Machine-learning estimates, not calculations

At the estimated r²SCAN+rVV10 level, the cubic SrHg (100)/hexagonal ZnS (101̄0) [4H polytype] interface (remark: this method failed a lab check: work of separation) shows a work of separation of 1.5 J m⁻². At the estimated r²SCAN+rVV10 level, P42/mnm Ti2N(111) on Pnma PbCl2(100) (remark: this method failed a lab check: work of separation) shows a work of separation of 1.9 J m⁻². At the estimated r²SCAN+rVV10 level, the orthorhombic SrHfO₃ (101)/tetragonal Cu₂ZnSnSe₄ (001) interface shows a work of separation of 1.4 J m⁻². At the estimated r²SCAN+rVV10 level, the hexagonal Ru₇B₃ (112̄0)/cubic Cu (111) interface shows a work of separation of 3.8 J m⁻². According to estimated r²SCAN+rVV10, the hexagonal WC (101̄1)/rhombohedral Ba₃P₂O₈ (0001) interface (remark: this method failed a lab check: work of separation) has a work of separation of 0.8 J m⁻². At the estimated r²SCAN+rVV10 level, Fm-3m Al(100) on P63/mmc Re(10-10) shows a work of separation of 4.3 J m⁻². At the estimated r²SCAN+rVV10 level, Pm-3m TmIn3(110) on P3121 IrGe4(10-11) shows a work of separation of 1.9 J m⁻². According to estimated r²SCAN+rVV10, the hexagonal C (0001)/cubic AgBr (100) interface (remark: this method failed a lab check: work of separation) has a work of separation of 0.3 J m⁻². According to estimated r²SCAN+rVV10, the cubic Au (110)/tetragonal CuInS₂ (101) interface (remark: this method failed a lab check: work of separation) has a work of separation of 1.3 J m⁻². According to estimated r²SCAN+rVV10, C2/c BiO2(100) on P2/c YTaO4(001) has a work of separation of 0.4 J m⁻². At the estimated r²SCAN+rVV10 level, the hexagonal TaSi₂ (0001)/tetragonal TiAlN₂ (001) [rock salt (100)] interface shows a work of separation of 2.9 J m⁻². At the estimated r²SCAN+rVV10 level, the cubic Cu (100)/hexagonal Ti₂AlC (0001) interface shows a work of separation of 4.3 J m⁻². At the estimated r²SCAN+rVV10 level, Pa-3 PdSb2(100) on Fm-3m Co2MnSn(100) shows a work of separation of 2.7 J m⁻². At the estimated r²SCAN+rVV10 level, the cubic Cs (111)/trigonal Sc₂C (101̄0) interface shows a work of separation of 0.5 J m⁻². At the estimated r²SCAN+rVV10 level, the orthorhombic CaAg (001)/cubic HoHg (100) interface shows a work of separation of 1.9 J m⁻². According to estimated r²SCAN+rVV10, Ca-terminated CaZrO₃ (010) (orthorhombic perovskite structure) covered by Pb (001) (remark: this method failed a lab check: a work of adhesion's change between two substrates) has a work of separation of 0.6 J m⁻². At the estimated r²SCAN+rVV10 level, the cubic TaN (100)/hexagonal LiO (0001) interface (remark: this method failed a lab check: work of separation) shows a work of separation of 2.1 J m⁻². At the estimated r²SCAN+rVV10 level, the cubic PrHg (111)/cubic NdSb (100) interface shows a work of separation of 1.4 J m⁻². According to estimated r²SCAN+rVV10, P4mm BaTiO3(110) on I41/a SrZnF4(001) has a work of separation of 1.2 J m⁻². According to estimated r²SCAN+rVV10, Pmmn Cu3Sn(001) on I4/m Ga2Te5(121) (remark: this method failed a lab check: work of separation) has a work of separation of 0.9 J m⁻². At the estimated r²SCAN+rVV10 level, the cubic KH (110)/rhombohedral LaAlO₃ (011̄2) interface shows a work of separation of 1.1 J m⁻². At the estimated r²SCAN+rVV10 level, Na(110) on Si-ended Mo5Si3(110) (W5Si3 structure) (remark: this method has passed no lab check, and failed one on pairs that react) shows a work of separation of 1.3 J m⁻². At the estimated r²SCAN+rVV10 level, I41/amd LuVO4(110) on Fm-3m GeTe(100) shows a work of separation of 0.2 J m⁻². According to estimated r²SCAN+rVV10, the cubic TiW (100) [bcc (100)]/tetragonal IrO₂ (101) interface has a work of separation of 5.3 J m⁻². At the estimated r²SCAN+rVV10 level, Pmmn RuB2(100) on C2/c Pd5B2(100) shows a work of separation of 3.4 J m⁻². According to estimated r²SCAN+rVV10, the cubic ZrN (100)/tetragonal Sr₂ZnN₂ (110) interface (remark: this method failed a lab check: work of separation) has a work of separation of 1.5 J m⁻². At the estimated r²SCAN+rVV10 level, Im-3m Cs(110) on I-42d AgAlSe2(101) (remark: this method failed a lab check: work of separation) shows a work of separation of 0.9 J m⁻². At the estimated r²SCAN+rVV10 level, the hexagonal ScB₂ (112̄0)/hexagonal Zr₃Al₃C₅ (0001) interface shows a work of separation of 2.7 J m⁻². According to estimated r²SCAN+rVV10, the cubic Cu (111)/cubic RbBr (110) interface (remark: this method failed a lab check: work of separation) has a work of separation of 0.4 J m⁻². According to estimated r²SCAN+rVV10, the orthorhombic HfSi (001)/cubic LiI (110) interface (remark: this method failed a lab check: work of separation) has a work of separation of 0.5 J m⁻². At the estimated r²SCAN+rVV10 level, the hexagonal TaS₂ (0001)/rhombohedral KYS₂ (0001) interface (remark: this method failed a lab check: work of separation) shows a work of separation of 0.4 J m⁻². According to estimated r²SCAN+rVV10, the orthorhombic RuAs₂ (010)/hexagonal AlN (112̄0) interface has a work of separation of 1.5 J m⁻².